Surrogate-model predictions for possibly hypothetical materials.

ML-r2SCAN+rVV10 run on Ta₂O₅(100) (C2/c) on top of AlWO₄(201̄) (C2/m) (remark: this method failed a lab check) finished: W_sep = 0.94 J/m2
ML-r2SCAN+U run on Nb₃Mo₂O₁₂ in Pbcn, no. 60 (remark: without LO-TO splitting) finished: top zone-centre optical mode = 957 cm^-1
ML-r2SCAN+rVV10 run on ZrN(100) (Fm3̄m) on top of Si₂CN₄(100) (Aea2) (remark: this method failed a lab check) finished: W_sep = 1.66 J/m2
ML-r2SCAN+rVV10 run on LaPdTe in P6̄m2, no. 187, (112̄1)-oriented surface finished: surface energy = 0.86 J/m2
ML-r2SCAN+rVV10 run on GeAl₂PN₄ in I4̄, no. 82 finished: shear modulus = 102 GPa
ML-r2SCAN+rVV10 run on HfZrO₄(001) (P1̄) [baddeleyite (001)] on top of Sr₃Ti₂O₇(001) (I4/mmm) (remark: this method failed a lab check) finished: W_sep = 1.71 J/m2
ML-r2SCAN meta-GGA run on Sr2FeNbO6 in I4/m, neutral O vacancy, O-rich finished: E_form = 4.91 eV
ML-r2SCAN+U run on Mn₂WO₆ in P321, no. 150 finished: effective mass of holes = 2.31 m₀
ML-r2SCAN0 run on Ba₂Sr(AlO₃)₂ in Pbca, no. 61 finished: static dielectric constant = 12.9
ML-r2SCAN meta-GGA run on GeCrO4 in I41md, (100) surface finished: r²SCAN ΔE_ads(N) = 1.97 eV
ML-r2SCAN and r2SCAN+rVV10 run on CsCl₂F in Pc, no. 7 finished: static dielectric constant = 6.27
ML-r2SCAN+rVV10 run on AgBiSnSe₃ in P2₁/m, no. 11 finished: effective mass of holes = 0.59 m₀